Machine-learning estimates, not calculations

formula	functional	remark	work of interfacial separation [J/m²]
fcc Al(110) deposited on L12 NbIr3(100)	ML-r²SCAN+rVV10	-	5.64
tetragonal Sn(100) deposited on tetragonal LaCuOSe(101)	ML-r²SCAN+rVV10	this method failed a lab check: work of separation	0.63
cubic CsPbCl3(100) deposited on cubic SrSe(100)	ML-r²SCAN+rVV10	-	0.52
tetragonal TiSb2(101) deposited on cubic ZnS(100)	ML-r²SCAN+rVV10	this method failed a lab check: work of separation	0.87
P63/mmc Ru(10-10) on R-3m RbYS2(11-20)	ML-r²SCAN+rVV10	this method failed a lab check: work of separation	1.72
trigonal TiSe2(0001) deposited on orthorhombic Ru2Si(010)	ML-r²SCAN+rVV10	-	1.33
cubic SrPd2(100) deposited on rhombohedral La4Ti3O12(10-14)	ML-r²SCAN+rVV10	this method failed a lab check: work of separation	1.75
I4/m CsAgO(110) on P-3m1 SrMg2N2(10-11)	ML-r²SCAN+rVV10	-	0.51